# Neural-network predictions for real and hypothetical materials (not calculations)

LiInRe6Se8Br4 (space group P-1)
functional: ML-r²SCAN+rVV10
ΔEf: -0.6 eV per atom